ML-r²SCAN + SOC gives Hf2GePt3S6O3 [P21] a r²SCAN bandgap including SOC of 1.3 eV. ML-r²SCAN + SOC gives monoclinic RbAu(SO$_4$)$_2$ [P2$_1$/c] a r²SCAN bandgap including SOC of 2.2 eV. ML-r²SCAN + SOC gives monoclinic Rb$_2$CeS$_3$ [C2/m] a r²SCAN bandgap including SOC of 1.3 eV. ML-r²SCAN + SOC predicts that tetragonal ScSnO$_2$F [P4mm] has a r²SCAN bandgap including SOC of 2.5 eV.